Within an ML model of a learned potential, amorphous Al42Se33Y25 oxide is found to have a density of 3.87 g/cm³. Within an ML model of a learned potential, melt-quenched amorphous Si0.46Al0.28Ta0.21Y0.05O1.41N0.35 is found to have a density of 4.00 g/cm³. amorphous As53Al47 oxynitride with 23% N was studied in an ML model of a learned potential, where its density equals 3.66 g/cm³. melt-quenched amorphous Se61As20Te14S5 was studied in an ML model of a learned potential, where its density equals 4.38 g/cm³. amorphous Sb96Ta4 oxide was studied in an ML model of a learned potential, where its density equals 4.50 g/cm³. melt-quenched amorphous Te65Si24Ge11 was studied in an ML model of a learned potential, where its density equals 4.51 g/cm³. amorphous Si52Ta25Al17Y6 oxynitride with 17% N was studied in an ML model of a learned potential, where its density equals 4.07 g/cm³. melt-quenched amorphous Te77Ge14Si9 was studied in an ML model of a learned potential, where its density equals 5.10 g/cm³. Within an ML model of a learned potential, melt-quenched amorphous MgO–SiO2 (56 mol% MgO, 44 mol% SiO2) is found to have a density of 2.68 g/cm³. melt-quenched amorphous Si0.55Y0.38Mg0.07O1.49N0.17 was studied in an ML model of a learned potential, where its density equals 3.62 g/cm³. amorphous Sb48Sc25Sr22Al5 oxide was studied in an ML model of a learned potential, where its density equals 4.36 g/cm³. amorphous Mg54As46 oxynitride with 6% N was studied in an ML model of a learned potential, where its density equals 3.53 g/cm³. melt-quenched amorphous Al0.56Si0.31La0.13O1.51N0.1 was studied in an ML model of a learned potential, where its density equals 3.29 g/cm³. melt-quenched amorphous Al2O3–SiO2–Y2O3 (38.4 mol% Al2O3, 55.1 mol% SiO2, 6.5 mol% Y2O3) was studied in an ML model of a learned potential, where its density equals 2.83 g/cm³. Within an ML model of a learned potential, melt-quenched amorphous TiO2–SiO2–La2O3 (55.2 mol% TiO2, 40.6 mol% SiO2, 4.2 mol% La2O3) is found to have a density of 3.54 g/cm³. Within an ML model of a learned potential, amorphous Si65La18Ti17 oxide is found to have a density of 3.19 g/cm³. Within an ML model of a learned potential, amorphous Si66La21Ti13 oxide is found to have a density of 3.25 g/cm³. amorphous Si51Al49 oxynitride with 15% N was studied in an ML model of a learned potential, where its density equals 2.65 g/cm³. Within an ML model of a learned potential, melt-quenched amorphous TeO2–Al2O3–TiO2 (67.1 mol% TeO2, 22 mol% Al2O3, 11 mol% TiO2) is found to have a density of 4.09 g/cm³. Within an ML model of a learned potential, melt-quenched amorphous Al2O3–SiO2–Y2O3 (46 mol% Al2O3, 41.3 mol% SiO2, 12.7 mol% Y2O3) is found to have a density of 3.14 g/cm³. melt-quenched amorphous S45Sb34Ga21 was studied in an ML model of a learned potential, where its density equals 4.44 g/cm³. melt-quenched amorphous Al0.66Si0.34O0.92N0.5 was studied in an ML model of a learned potential, where its density equals 2.88 g/cm³. Within an ML model of a learned potential, amorphous Si74Mg26 oxynitride with 32% N is found to have a density of 2.67 g/cm³. melt-quenched amorphous SiO2-MgO (molar ratio 88:12) was studied in an ML model of a learned potential, where its density equals 2.24 g/cm³.